Estimates for ideal, clean interfaces

When yttrium phosphate (110) on scandium vanadate (110) is calculated with ML-estimated r2SCAN+rVV10, the work of separation is 1.55 J/m².
We ran ML-estimated r2SCAN+rVV10 on ThIr₅(0001) on Cu₃Au(111) and found that its work of separation is 4.17 J/m².
We ran ML-estimated r2SCAN+rVV10 on tetragonal lead titanate (100) on antimony selenide (100) and found that its work of separation is 0.43 J/m².
When potassium hexachloroplatinate (100) on gold(I) bromide (001) is calculated with ML-estimated r2SCAN+rVV10, the work of separation is 0.14 J/m².
When zinc fluoride (100) on potassium bromide (100) is calculated with ML-estimated r2SCAN+rVV10, the work of separation is 0.44 J/m².
When diniobium carbide (100) on titanium(III) oxide (0001) is calculated with ML-estimated r2SCAN+rVV10, the work of separation is 3.73 J/m².
When Zr₂Se(100) on zirconium nitride (100) is calculated with ML-estimated r2SCAN+rVV10, the work of separation is 1.46 J/m².
We ran ML-estimated r2SCAN+rVV10 on P63/mmc Hf(0001) on Ccce AuSn4(001) and found that its work of separation is 2.83 J/m².
When thorium mononitride (111) on cadmium(0001) is calculated with ML-estimated r2SCAN+rVV10, the work of separation is 1.95 J/m².
When Pnma Na2S5(110) on Pnma CaZrO3(010) is calculated with ML-estimated r2SCAN+rVV10, the work of separation is 0.66 J/m².
We ran ML-estimated r2SCAN+rVV10 on copper monotelluride (001) on rhombohedral alumina(0001) (remark: this method failed a lab check: work of separation) and found that its work of separation is 0.35 J/m².
When thorium mononitride (111) on silver indium oxide (011̄2) is calculated with ML-estimated r2SCAN+rVV10 (remark: this method failed a lab check: work of separation), the work of separation is 4.55 J/m².
When zirconium silicon sulfide (001) on gallium arsenide (100) is calculated with ML-estimated r2SCAN+rVV10 (remark: this method failed a lab check: work of separation), the work of separation is 0.38 J/m².
We ran ML-estimated r2SCAN+rVV10 on diyttrium carbide (101̄4) on NbAu₂(101̄1) and found that its work of separation is 2.79 J/m².
We ran ML-estimated r2SCAN+rVV10 on indium(101) on a molybdenum disilicide-structured molybdenum disilicide (110) substrate (remark: this method has passed no lab check, and failed one on pairs that react) and found that its work of separation is 1.64 J/m².
When palladium monotelluride (0001) on silicon(111) is calculated with ML-estimated r2SCAN+rVV10 (remark: this method failed a lab check: work of separation), the work of separation is 2.37 J/m².